# Neural-network predictions for known or invented materials (not calculations)

With ML-r2SCAN and PBEsol+U, we obtain for NiAl2Cr3Se8 (C2) an ionic contribution to the dielectric constant of 3.21.

Calculations on monoclinic AuP$_2$Te$_2$ (C2/c) with ML-r2SCAN+rVV10 yield a product of resistivity and electron mean free path along the most favourable axis of 17.0 ×10⁻¹⁶ Ω m².

With ML-r2SCAN+rVV10 shifted to the HSE06 gap, we obtain for triclinic C$_{32}$H$_{28}$Hf$_2$O$_6$S$_2$ (P-1) a birefringence in the long-wavelength limit of 0.28.

Calculations on BaCu2(AsO4)2 (P21/c) with ML-r²SCAN yield a largest spin magnetic moment in an atom-centered sphere of 0.71 μ_B.